Machine-learning estimates, not calculations

At the surrogate r²SCAN+rVV10 level, a Ni$_3$Ge(110)/ZnGa$_2$O$_4$(110) junction (remark: this method failed a lab check: work of separation) shows a separation work of 2.01 J/m².
At the surrogate r²SCAN+rVV10 level, FeB-structured HfSi(210) covered by Ag(001) (remark: this method has passed no lab check, and failed one on pairs that react) shows an ideal work of separation (W$_{sep}$) of 2.22 J/m².
At the surrogate r²SCAN+rVV10 level, Cu2ZnGeS4(110) (I-42m) on a BaF2(110) (Fm-3m) substrate shows a separation work of 0.49 J/m².
According to surrogate r²SCAN+rVV10, a WC(11$\bar{2}$0)/ErMg(110) junction has a separation work of 3.49 J/m².
According to surrogate r²SCAN+rVV10, a ZrMo$_2$(110)/PrCd(110) junction has a separation work of 3.08 J/m².
According to surrogate r²SCAN+rVV10, a ZnF$_2$(100)/ZnWO$_4$(010) junction has a separation work of 0.7 J/m².
According to surrogate r²SCAN+rVV10, Ni(111) on TiB(210) (FeB structure) (remark: this method has passed no lab check, and failed one on pairs that react) has an ideal work of separation (W$_{sep}$) of 4.77 J/m².
According to surrogate r²SCAN+rVV10, a BaPd(111)/CaMg$_2$As$_2$(0001) junction (remark: this method failed a lab check: work of separation) has a separation work of 1.01 J/m².
At the surrogate r²SCAN+rVV10 level, a Nb$_5$Se$_4$(110)/PdGa(100) junction shows a separation work of 1.32 J/m².
At the surrogate r²SCAN+rVV10 level, X1 oxyorthosilicate-structured La$_2$SiO$_5$(100) covered by Zn(0001) (remark: this method failed a lab check: a work of adhesion's change between two substrates) shows an ideal work of separation (W$_{sep}$) of 0.77 J/m².
According to surrogate r²SCAN+rVV10, Pm-3m TiTc(110) on Fd-3m Si(110) (remark: this method failed a lab check: work of separation) has a separation work of 4.3 J/m².
According to surrogate r²SCAN+rVV10, an AgAlSe$_2$(110)/TaBO$_4$(110) junction has a separation work of 0.85 J/m².
At the surrogate r²SCAN+rVV10 level, Pnma YFeO3(110) on Pnma Sr2Si(100) shows a separation work of 2.31 J/m².
At the surrogate r²SCAN+rVV10 level, a Bi(0001)/SnS(100) junction (remark: this method failed a lab check: work of separation) shows a separation work of 0.35 J/m².
According to surrogate r²SCAN+rVV10, an Os(0001)/MoSi$_2$(110) junction has a separation work of 5.1 J/m².
At the surrogate r²SCAN+rVV10 level, a Ti$_4$O$_5$(100)/Zr$_5$Si$_3$(0001) junction shows a separation work of 2.76 J/m².
At the surrogate r²SCAN+rVV10 level, Pm-3m ScRh3(111) on Fm-3m LiBr(110) (remark: this method failed a lab check: work of separation) shows a separation work of 0.79 J/m².
At the surrogate r²SCAN+rVV10 level, a NaHoS$_2$(10$\bar{1}$4)/SnO$_2$(100) junction shows a separation work of 0.6 J/m².
At the surrogate r²SCAN+rVV10 level, a Hf$_2$S(0001)/TaAs$_2$(10$\bar{1}$) junction shows a separation work of 3.44 J/m².
At the surrogate r²SCAN+rVV10 level, a NdB$_6$(111)/NbGe$_2$(0001) junction shows a separation work of 2.27 J/m².
At the surrogate r²SCAN+rVV10 level, Pm-3m HoTl(110) on I41/amd BaCu2O2(101) (remark: this method failed a lab check: work of separation) shows a separation work of 2.03 J/m².
At the surrogate r²SCAN+rVV10 level, Fm-3m ErAs(100) on P-6m2 WC(10-10) shows a separation work of 2.38 J/m².
According to surrogate r²SCAN+rVV10, a Ti$_8$Se$_3$(001)/Rh$_2$P(110) junction has a separation work of 3.29 J/m².
At the surrogate r²SCAN+rVV10 level, a PtGe$_2$(110)/WC(10$\bar{1}$0) junction shows a separation work of 2.41 J/m².